Crystal & Space group & System & Functional & Remark & Result \\
\hline
HfSi6N8 & Imm2 & (010) surface & ML-r²SCAN & - & E$_{surf}$ 2.01 J/m² \\
triclinic MnCr$_{2}$Se$_{6}$ & P-1 & - & ML-r²SCAN & without LO-TO splitting & highest optical phonon frequency at Γ 281 cm^-1 \\
tetragonal Fe$_{2}$ZnN$_{2}$ & P4$_{2}$/mbc & - & ML-r²SCAN & - & E$_{form}$ 0.03 eV per atom \\
In$_{0.3125}$Ga$_{0.6875}$As/In$_{0.5}$Al$_{0.5}$As heterojunction (substrate: ZnSe(110)) & - & - & ML-HSE06+SOC & this method failed a lab check & conduction band offset (second layer relative to the first layer) 0.25 eV \\
monoclinic BeVTeO$_{6}$ & P2 & - & ML-r²SCAN & - & hole effective mass 11.0 m_0 \\
monolayer PtSe$_{2}$/Nb$_{2}$CS$_{2}$ & - & - & ML-r2SCAN+rVV10 & - & energy per unit area to separate the interface into unrelaxed slabs 0.31 J/m² \\
monoclinic Li$_{2}$La$_{2}$Pr$_{2}$TiSnO$_{12}$ & C2/m & - & ML-r²SCAN & - & hole effective mass 2.91 m_0 \\
triclinic C$_{5}$H$_{8}$O$_{3}$S & P-1 & - & ML-r2SCAN and r2SCAN+rVV10 & - & ε$_{s}$ 3.68 \\
tetragonal HfSi & I4$_{1}$/amd & (110) face & ML-r²SCAN & - & electron work function 4.23 eV \\
CuBeGaTe3 & Cm & Te vacancy & ML-HSE & further charges may be stable & (-/0) thermodynamic transition level above the valence band edge 0.90 eV \\
ZrSi on ZnO(0001) & - & - & ML-r2SCAN with HSE06 band edges & this method failed a lab check & n-type SBH -0.79 eV \\
triclinic V$_{2}$Te$_{9}$ & P-1 & - & ML-r2SCAN+rVV10 & - & hole effective mass 3.3 m_0 \\
NaNb$_{0.5}$Sb$_{0.5}$O$_{3}$/LaScO$_{3}$ heterojunction (substrate: K$_{0.5}$Ag$_{0.5}$TaO$_{3}$(001)) & - & - & an ML model of a dielectric-dependent hybrid+SOC & this method failed a lab check & valence band offset (first layer relative to the second layer) -0.40 eV \\
Au$_{3}$Sb/Al$_{2}$O$_{3}$ stack & - & - & ML-r²SCAN & a learned potential made the glass & work per unit area to separate the interface without relaxation 0.43 J/m² \\
a-SiO$_{2}$/a-HfO$_{2}$ (oxide layer: 75% Zr + 25% Sr) & - & - & ML-r²SCAN & a learned potential made the glass; this method failed a lab check; the HfO2 is largely crystalline & threshold voltage shift -0.417 V \\
tetragonal BaZn$_{2}$Al$_{2}$ & I4/mmm & (001) face & ML-r²SCAN & - & electron work function 1.79 eV \\
cubic Pt$_{3}$Ag & Pm-3m & (111) face & ML-r²SCAN & - & energy of carbon adsorption with the regularized-restored SCAN (r²SCAN) functional 1.82 eV \\
Pu8ZrTl16In7Br48 & Pca21 & - & ML-r2SCAN+U+rVV10 & - & hole effective mass 5.7 m_0 \\
trigonal KIn$_{2}$VN$_{4}$ & P3$_{1}$21 & - & ML-r²SCAN & - & predicted VBM–CBM gap 1.64 eV \\
tetragonal CrZrTaO$_{6}$ & P4$_{2}$nm & - & ML-r2SCAN+U & without LO-TO splitting & highest optical phonon frequency at Γ 837 cm^-1 \\
amorphous Ge$_{0.66}$Al$_{0.19}$Zr$_{0.15}$O$_{1.14}$N$_{0.51}$ & - & - & ML-r2SCAN+rVV10 & a learned potential made the glass & energy of formation ΔE$_{f}$ -1.76 eV per atom \\
tetragonal Sc$_{6}$Ti$_{2}$BS$_{8}$ & P4$_{2}$/n & - & ML-r2SCAN+rVV10 & - & predicted VBM–CBM gap 0.00 eV \\
monolayer PtTe2 on PtTe & - & - & ML-r2SCAN+rVV10 with HSE06 band edges & this method failed a lab check & n-type SBH 0.79 eV \\
MgS$_{0.375}$Te$_{0.625}$/CdSe heterojunction (substrate: InP(001)) & - & - & ML-HSE06+SOC & this method failed a lab check & conduction band offset (second layer relative to the first layer) -1.48 eV \\